Estimated by a model fitted to DFT

When Ce(111) bonded to CaF2(110) is calculated with ML-estimated r2SCAN+rVV10 (remark: this method failed a lab check: a work of adhesion's change between two substrates), the W_sep is 0.9 J m-2.

When ZrSi2(010) [Cmcm] on a GeAsSe(001) [Pnna] substrate is calculated with ML-estimated r2SCAN+rVV10 (remark: this method failed a lab check: work of separation), the W_sep is 2.1 J m-2.